Learned estimates of DFT results for possibly hypothetical materials (not calculations):

At the ML-r2SCAN level, As41Se30Ge29 glass (remark: a learned potential made the glass) shows a zero-frequency dielectric constant of 15.
According to ML-r2SCAN+rVV10, ZnO-doped SiO2 glass (6 mol% ZnO) (remark: a learned potential made the glass) has a formation energy of -2.9 eV/atom.
According to ML-r2SCAN, a VNi3/BeTe (001) Schottky junction has an interface energy per unit area of 1.4 J m⁻².
At the ML-HSE06 level, YCoGa (space group Pnma) shows a predicted band gap of 0.0 eV.